# Output of a DFT surrogate for possibly hypothetical materials (not calculations)

Calculations on Ti21Ni4Bi14O10 (space group P-3m1) with ML-DFT-r2SCAN yield an interband ε2 (0.75 eV) of 30.